A fitted model's guesses for materials that may not exist (not calculations).

ML-HSE06 run on LaSiBO5 (space group P31), Mg on La's site (remark: further charges may be stable) finished: ε(0/−1) − E_v = 0.85 eV
ML-r²SCAN+rVV10 run on Sr₃P₂O₈(0001) on strontium oxide (100) (remark: this method failed a lab check) finished: W_sep = 0.70 J/m²
ML-r²SCAN run on Ba5Y5P (space group P-6m2), Y and P on each other's sites, charge: 0 finished: swap energy ΔE_swap for two nearby atoms = 1.60 eV
ML-r²SCAN+rVV10 run on rock salt-structured titanium carbide (001) covered by zinc(0001) (remark: this method failed a lab check) finished: W_sep = 1.53 J/m²
ML-r²SCAN run on HfZr₅NbN₄ (110) (space group I4̄3m) finished: vacuum work function = 3.25 eV
an ML model of the study of adsorption in HSE06 (starting from r²SCAN's structures) run on V2Zn (space group Fmmm), (010) surface finished: S adsorption energy (HSE06) = -3.28 eV
ML-HSE06 run on Al₃SbSe₃ (space group Cm) finished: high-frequency dielectric constant = 6.46
ML-r²SCAN+rVV10 run on Cu₃BiTe₄ (space group Pmn2₁) finished: E_f = -0.04 eV atom⁻¹